Estimated by a model fitted to DFT

When a nearest-neighbor pair of substitutional lanthanum on the zirconium sublattice and a barium atom occupying a zirconium site in monoclinic ZrO2 (P21/c) is calculated with ML-HSE06, the binding energy, neutral complex from neutral partners is 0.63 eV. When Y in place of one Hf atom paired with a Na atom at an interstitial site in monoclinic HfO2 (P21/c) is calculated with surrogate HSE06, the binding energy associated with Y_Hf(-1) + Na_i(+1) → Y_Hf–Na_i(0) is 0.32 eV. We ran ML-HSE06 on substitutional carbon on the zinc sublattice paired with molybdenum replacing a zinc atom in B4 ZnO and found that its binding energy (positive if they attract) (Fermi level at the valence band's top) is -1.43 eV. When substitutional Cd on the Ga site and an interstitial O atom on neighbouring sites in wurtzite GaN (P63mc) is calculated with ML-predicted HSE06, the binding energy when E_F lies at mid-gap is 0.01 eV. When a C_Al substitution next to interstitial Cu in sapphire (Al2O3) is calculated with ML-estimated HSE06, the E_B (neutral) is 5.49 eV. When one F atom in place of a host C atom next to the Au_C substitutional defect in 4H-SiC is calculated with estimated HSE06, the pair binding energy at total charge -1 is 2.38 eV. When a nearest-neighbor pair of an extra, interstitial O atom and Se on the C site in diamond is calculated with ML-HSE06, the binding energy of the complex formed via Se_C(+2) + O_i(0) → Se_C–O_i(+2) is 0.14 eV. When interstitial Co next to interstitial O in bixbyite In2O3 is calculated with surrogate HSE06, the complex binding energy, Co_i(+1) + O_i(0) → Co_i–O_i(+1) is 1.08 eV. When Mn on La's site next to interstitial F in rhombohedral LaAlO3 is calculated with ML-HSE06, the binding energy (positive if they attract) (Mn_La(+2) + F_i(+1) → Mn_La–F_i(+3)) is 0.4 eV. We ran ML-HSE06 on a nearest-neighbor pair of Re on the Hf site and Hf replacing a Zr atom in HfZrO4 (Pc) (an ordered alloy) and found that its pair binding energy (Hf_Zr(0) + Re_Hf(+3) → Hf_Zr–Re_Hf(+3)) is 0.07 eV. We ran ML-predicted HSE06 on Ga at an interstitial site with Mo occupying one Ga site as its nearest neighbour in β-Ga2O3 and found that its binding energy of the complex formed via Mo_Ga(+1) + Ga_i(+3) → Mo_Ga–Ga_i(+4) is -0.78 eV. When gallium at a titanium site paired with yttrium on the titanium site in anatase TiO2 (I41/amd) is calculated with ML-estimated HSE06, the complex binding energy with E_F at mid-gap is -0.05 eV. When beryllium substituting for indium paired with substitutional germanium on the indium sublattice in zinc-blende InP is calculated with ML-HSE06, the energy lowering upon pairing, Be_In(-1) + Ge_In(+1) → Be_In–Ge_In(0) is 0.23 eV. We ran ML-estimated HSE06 on a single Be atom replacing Si immediately neighbouring the Cu interstitial in diamond cubic Si (Fd-3m) and found that its complex binding energy with E_F at mid-gap is 1.14 eV. When a complex of a single O atom replacing As and an interstitial N atom at nearest-neighbour separation in ZB GaAs is calculated with ML-HSE06, the complex binding energy for total charge 0 is 1.74 eV. When a Be atom at an interstitial site next to an extra, interstitial H atom in zinc-blende GaP is calculated with ML-estimated HSE06, the fixed-charge binding energy for Be_i(+2) + H_i(+1) → Be_i–H_i(+3) is -0.67 eV. When a complex of a vacancy on the nitrogen site and an extra, interstitial chlorine atom in wurtzite AlN (P63mc) is calculated with ML-HSE06, the binding energy of the +2 complex is 1.12 eV.